These calculated values have been blurred a little, so none is exact.

Going by approximate HSE06 hybrid DFT, the binding energy of the complex for neutral pair from neutral constituents (positive means attraction) for the Ge(Si)–Nᵢ pair in Si should be 0.4 eV.
The approximate HSE06 hybrid DFT value of the binding energy of the complex for neutral pair from neutral constituents (positive means attraction) for the Si(Ga)–Va(In) pair in InGaZnO₄ (P2/m, modeled as an ordered alloy) (remark: Si_Ga–v_In(0) can rearrange into a lower defect; Si_Ga–v_In can rearrange into a lower defect; the host may rearrange around v_In(0)) is 1.78 eV.
The approximate HSE06 hybrid DFT functional places the binding energy of the complex for neutral pair from neutral constituents (positive means attraction) for the Ca(Al)–Ca(Al) pair in corundum (Al₂O₃) at about 1.12 eV.
With approximate HSE06 hybrid DFT, the binding energy of the complex for neutral pair from neutral constituents (positive means attraction) for the O(N)–Si(N) pair in beta-Si₃N₄ (remark: the host may rearrange around O_N(0)) is about 2.5 eV.
For the Be(C)–Mg(C) pair in cubic diamond (C), we find the approximate HSE06 hybrid DFT binding energy of the complex for neutral pair from neutral constituents (positive means attraction) to be 6.60 eV.
Based on approximate HSE06 hybrid DFT, the binding energy of the complex for neutral pair from neutral constituents (positive means attraction) for C on S's site next to O on S's site in 2H-WS2 (P63/mmc) (remark: C_S–O_S(0) has its parts in two layers) is estimated at 0.1 eV.
The approximate HSE06 hybrid DFT binding energy of the complex for neutral pair from neutral constituents (positive means attraction) for the C(As)–Zn(Ga) pair in GaAs is about -0.1 eV.
